* orthorhombic Y2Bi (Pnma, no. 62): ML-r2SCAN+rVV10 imaginary part of the dielectric constant due to interband transitions at 5 eV 9.2
* orthorhombic Hf3Ga10Bi2Rh5 (Pmc21, no. 26): ML-r²SCAN imaginary part of the dielectric constant due to interband transitions at 5 eV 10.9
* Zn3Au2Ga3 (Cmcm): ML-r²SCAN imaginary part of the dielectric constant due to interband transitions at 5 eV 3.61
* Ti2PuGe (P4/mmm): ML-r²SCAN imaginary part of the dielectric constant due to interband transitions at 5 eV 9.6